Predictions of a model fitted to DFT for possibly hypothetical materials (not simulated directly)

Task: estimate the ML-r2SCAN with HSE06 band edges result for a film of TiN on Ge(100) (remark: this method failed a lab check).
Answer: n-type SBH 0.7 eV

Task: estimate the ML-r2SCAN with HSE06 band edges result for a film of YZn on SiGe(100) (remark: this method failed a lab check).
Answer: n-type SBH 0.3 eV

Task: estimate the ML-r2SCAN with HSE06 band edges result for ZrGa2 on InAlAs2(001) (remark: this method failed a lab check).
Answer: n-type SBH 0.5 eV

Task: estimate the ML-r2SCAN with HSE06 band edges result for a film of BaGe on β-Ga2O3(-201) (remark: this method failed a lab check).
Answer: n-type SBH -0.3 eV